Estimates, from a fitted model

# ML-estimated atomic volume Ω [Å³]; ML-estimated Young modulus [GPa]; ML-estimated Debye temperature θ_D [kelvins]
Ge5H6C4N2Cl10 = 19.50, 15.8, 185
Br2CO = 24.9, 10.8, 128
GeNi2Ru = 12.17, 157, 307
CaInN2Na = 14.70, 145, 448
As2Au4K (I4/mcm) = 22.3, 37.1, 134
BrF6H4NO4S = 12.40, 13.2, 198
La2NaNbO6 = 13.87, 129, 389
F6PtSr (R-3) = 14.87, 26.6, 189
Mg6PdO8 = 9.95, 245, 701
AgH10C5SN2Cl = 10.87, 16.1, 247
Br2GaO6V12 = 12.64, 165, 431
F6InNaRb2 (Fm-3m) = 16.26, 57, 305
CdIInSe2 = 30.3, 33.2, 151
Sr3ZrCuO6 = 14.04, 161, 433
F3FeH4KS2 = 13.69, 35.6, 306
P2Pr = 21.9, 108, 342